Estimates, from a fitted model

Columns: ML-estimated enthalpy of formation [eV/at.]; ML-estimated thermal conductivity k [W/(m K)]
MnF = -2.09 5.6
H2MoO3 (space group P21/c) = -1.48 5.8
Rb2Pt3Se6 = -0.65 1.61
CsVN2 (space group Fd-3m) = -0.84 5.9
Ba3CoBr4O14 = -1.12 1.24
AgBr0.42H0.58 (space group P63mc) = -0.15 0.72
Ba2Ga11 = -0.34 19.1
SbI = -0.20 0.92